tetragonal Mn4Si7 (P-4c2, no. 116), pair of Mn_Si and Si_Mn antisite defects, charge: 0 by ML-r²SCAN → energy to exchange two nearby atoms 3.8 eV